Task: estimate the ML-r2SCAN+rVV10 result for the (201) surface plane of cubic BiPdGa (space group P2_13, no. 198).
Answer: γ_surf 0.9 J/m^2

Task: estimate the ML-HSE06 + spin-orbit coupling result for Cd0.375Mg0.625S0.1875Te0.8125/Hg0.375Mg0.625S0.4375Te0.5625 on CdTe(001) (remark: this method failed a lab check).
Answer: valence-band offset (Cd0.375Mg0.625S0.1875Te0.8125 minus Hg0.375Mg0.625S0.4375Te0.5625) -0.1 eV